| Crystal | Theory | Remark | Ev(film) - Ev(substrate) [eV] |
|---|---|---|---|
| F-43m NbRuSb(110) grown on I-4 InPS4(100) | ML-r2SCAN+rVV10 with HSE06 band edges | - | 1.40 |
| Imm2 SrSi6N8(100) on P63/mmc MoTe2(0001), fit 2 | ML-r2SCAN+rVV10 with HSE06 band edges | - | -1.93 |
| Fm-3m RbCl(100) grown on Fm-3m Cs2SnCl6(110) | ML-r2SCAN+rVV10 with HSE06 band edges | - | 0.97 |
| I4/mmm Tb2O2Te(102) on P4/nmm BiOI(001), fit 2 | ML-r2SCAN+rVV10 with HSE06 band edges | 4f levels left out | 2.53 |
| Fm-3m RbI(100) on F-43m BP(110) | ML-r2SCAN+rVV10 with HSE06 band edges | - | -0.61 |
| Pm-3m Na3OCl(110) grown on F-43m AlP(110), fit 2 | ML-r2SCAN+rVV10 with HSE06 band edges | - | 0.76 |
| Immm Na2PtO2(001) grown on P212121 Ag2GeO3(001) | ML-r2SCAN+rVV10 with HSE06 band edges | - | 0.43 |
| Ia-3 Lu2O3(110) grown on Fm-3m PoO2(110) | ML-r2SCAN+rVV10 with HSE06 band edges | - | -0.56 |
| I4/mmm Ca4Sb2O(001) grown on Fm-3m SrTe(100) | ML-r2SCAN+rVV10 with HSE06 band edges | - | 0.92 |
| C2221 BaNb2O6(021) on F-43m InP(110) | ML-r2SCAN+rVV10 with HSE06 band edges | - | -3.07 |
| Fd-3m ZnRh2O4(110) grown on Pa-3 MgSe2(110) | ML-r2SCAN+rVV10 with HSE06 band edges | - | -0.23 |
| Fm-3m Cs2TeBr6(100) grown on P3221 SiO2(10-10) | ML-r2SCAN+rVV10 with HSE06 band edges | - | 2.86 |
| R-3c Cr2O3(01-12) grown on I4/mcm SrS2(112) | ML-r2SCAN+rVV10 with HSE06 band edges | - | -2.08 |
| F-43m CdSe(110) grown on Pna21 ZnGeN2(010) | ML-r2SCAN+rVV10 with HSE06 band edges | - | 0.73 |
| Pnma Ca3AsN(100) grown on Pnma YF3(010) | ML-r2SCAN+rVV10 with HSE06 band edges | - | 7.04 |
| Fdd2 TiP2S6(110) on P-3m1 Ag2BaS2(10-11) | ML-r2SCAN+rVV10 with HSE06 band edges | - | -1.60 |
| Pnna BiNbO4(010) grown on P2/c Lu2WO6(100) | ML-r2SCAN+rVV10 with HSE06 band edges | - | 0.81 |
| P42/nmc Zn3P2(100) on Cmc21 ZrGeTe4(010) | ML-r2SCAN+rVV10 with HSE06 band edges | - | -0.04 |
| P-3m1 PtS2(0001) on I4/mcm Ba3TiS5(001) | ML-r2SCAN+rVV10 with HSE06 band edges | - | -0.39 |
| Pnma NaMgF3(001) grown on F-43m GaAs(110) | ML-r2SCAN+rVV10 with HSE06 band edges | - | -6.46 |
| I41/a CaZnF4(001) grown on F-43m CuCl(110) | ML-r2SCAN+rVV10 with HSE06 band edges | - | -4.68 |
| P63/mmc BN(0001) grown on Pnma Mg2SiO4(100) | ML-r2SCAN+rVV10 with HSE06 band edges | - | -0.25 |
| Pm-3m BaSnO3(100) grown on P63/mmc BaNiO3(11-20) | ML-r2SCAN+rVV10 with HSE06 band edges | - | 0.55 |
| Fm-3m BaSe(100) grown on P6322 BaAl2O4(0001) | ML-r2SCAN+rVV10 with HSE06 band edges | - | 2.26 |
| F-43m ZnTe(110) grown on P4/nmm LaCuOS(101) | ML-r2SCAN+rVV10 with HSE06 band edges | - | 0.05 |
| P213 OsSi(100) grown on Pnma LaScO3(001) | ML-r2SCAN+rVV10 with HSE06 band edges | - | 3.32 |
| C2/c NdNbO4(010) grown on Pm-3m CsPbCl3(100) | ML-r2SCAN+rVV10 with HSE06 band edges | 4f levels left out | -2.61 |
| Cmcm MgTi2O5(001) grown on Ibam SiSe2(010) | ML-r2SCAN+rVV10 with HSE06 band edges | - | -0.34 |
| Fm-3m Ba2MgWO6(110) on P21/c HfO2(11-1) | ML-r2SCAN+rVV10 with HSE06 band edges | - | -0.18 |
| C2/m In2Si2O7(110) grown on Fd-3m La2Sn2O7(100) | ML-r2SCAN+rVV10 with HSE06 band edges | - | -0.84 |
| Fm-3m SrF2(110) grown on P42/mnm TiO2(110) | ML-r2SCAN+rVV10 with HSE06 band edges | - | -2.32 |
| Fm-3m LiH(100) on I-42d ZnGeAs2(110) | ML-r2SCAN+rVV10 with HSE06 band edges | - | -1.33 |